Neither calculated nor measured, every value below is a machine-learned model's estimate of what the named method would find. Some random noise has been added.

According to surrogate HSE06, the capture energy (drop in energy on adding one neutral interstitial to the neutral cluster) for an extra Zr atom between lattice sites trapped by a monovacancy with four B substituted in its first shell in silicon equals 4.44 eV.
Surrogate HSE06 | the Ru interstitial paired with W occupying one In site at nearest-neighbour distance in In2O3 (remark: all defects neutral) | pair binding energy | -0.03 eV
Using surrogate HSE06, we find that the association energy (energy released on pairing, with all species neutral) for the nearest-neighbour configuration of the Hf_i defect and an interstitial Pt atom in cubic BN is about 2.3 eV.
Surrogate HSE06 puts the pair binding strength (energy by which the neutral pair lies below its separate neutral constituents) for interstitial Cr next to Au on the Ge sublattice in quartz-type GeO2 at 7.0 eV.
If surrogate HSE06 is used for the first-neighbour pair formed by the Ta interstitial and the H_S substitutional defect in WS2 (P63/mmc), the resulting pair binding energy (energy of the isolated neutral defects minus that of the neutral pair) is about 1.8 eV.
